Predictions of a model fitted to DFT (not first-principles results).

ML-r2SCAN+rVV10 run on amorphous Al70La20B10 oxynitride with 42% N (remark: a learned potential made the glass) finished: gravimetric density = 3.94 g/cm^3
ML-r2SCAN+rVV10 run on a-Zn0.36In0.28Sn0.22Ga0.14Ox (remark: a learned potential made the glass) finished: gravimetric density = 6.24 g/cm^3
ML-r2SCAN+rVV10 run on a-Zr0.74Al0.14Ti0.12Ox (remark: a learned potential made the glass) finished: gravimetric density = 5.08 g/cm^3
ML-r2SCAN+rVV10 run on a-Ta0.49Lu0.29Si0.22Ox (remark: a learned potential made the glass) finished: gravimetric density = 6.97 g/cm^3
ML-r2SCAN run on amorphous Hf–Ni alloy (68 at.% Hf and 32 at.% Ni) (remark: a learned potential made the glass) finished: gravimetric density = 13.07 g/cm^3
ML-r2SCAN+rVV10 run on a-Al0.71Ca0.17Si0.12Ox (remark: a learned potential made the glass) finished: gravimetric density = 2.94 g/cm^3
ML-r2SCAN+rVV10 run on a-As–S (65 at.% As and 35 at.% S) (remark: a learned potential made the glass) finished: gravimetric density = 3.77 g/cm^3
ML-r2SCAN+rVV10 run on a-In–Mg–Si–Te (34 at.% In, 15 at.% Mg, 22 at.% Si and 29 at.% Te) (remark: a learned potential made the glass) finished: gravimetric density = 5.07 g/cm^3
ML-r2SCAN+rVV10 run on amorphous tellurium hafnium oxide (Hf/(Te+Hf) = 0.22) (remark: a learned potential made the glass) finished: gravimetric density = 6.10 g/cm^3
ML-r2SCAN run on amorphous Si70B20Cr10 (remark: a learned potential made the glass) finished: gravimetric density = 4.03 g/cm^3
ML-r2SCAN run on amorphous Fe–Zr–P alloy (69 at.% Fe, 18 at.% Zr and 13 at.% P) (remark: a learned potential made the glass) finished: gravimetric density = 7.10 g/cm^3
ML-r2SCAN+rVV10 run on amorphous Y82Si11In7 oxide (remark: a learned potential made the glass) finished: gravimetric density = 5.04 g/cm^3